Surrogate-model predictions

formula & space group & case & method & binding energy (positive if they attract) (Fe_Zr(-1) + v_Hf(-2) → Fe_Zr–v_Hf(-3)) [eV] \\
\hline
ordered Hf$_{0.5}$Zr$_{0.5}$O$_2$ & No. 7 & hafnium monovacancy adjacent to an iron-on-zirconium substitution, chemically ordered alloy & ML-predicted HSE06 & 0.12 \\